Predictions of a model fitted to DFT for known or invented materials (not calculations)

ML-r2SCAN+rVV10 predicts that K4Nb2OS10 (Pca21) has a CBM effective mass of 3.6 m₀.